Estimated by a model fitted to DFT

Formula & Space group & System & Functional & Remark & Result \\
\hline
α-quartz SiO2 & - & Zn on the Si site next to a H_i interstitial & ML-predicted HSE06 & shallow levels aren't counted & charge transition level (+1/0) below the conduction band minimum 7.04 eV \\
Hf0.5Zr0.5O2 in hafnia's polar orthorhombic form, with Hf and Zr in alternate (001) planes & - & Be substituting for Hf directly beside one Sr atom in place of a host Zr atom & ML-predicted HSE06 & shallow levels aren't counted & charge transition level (-2/-4) below the conduction band minimum 3.47 eV \\
2H-MoS2 & P63/mmc & As_Mo substitutional defect directly beside the Se-on-S substitution & ML-estimated HSE06 & shallow levels aren't counted & CBM-referenced depth of ε(0/-1) 1.18 eV \\
HfO2 & Pca21 & single Lu atom replacing Hf and N at an interstitial site on neighbouring sites & estimated HSE06 & shallow levels aren't counted & -1/-2 thermodynamic level below the CBM 3.27 eV \\
wurtzite AlN & P63mc & Ge on Al's site next to interstitial vanadium (V, which isn't a vacancy) & surrogate HSE & shallow levels aren't counted & transition level ε(+3/+2) measured down from the CBM 3.59 eV \\
wurtzite ZnO & P63mc & Na on Zn's site next to interstitial vanadium (V, which isn't a vacancy) & ML-estimated hybrid DFT (HSE06) & shallow levels aren't counted & transition level below conduction band (+1/0) 0.14 eV \\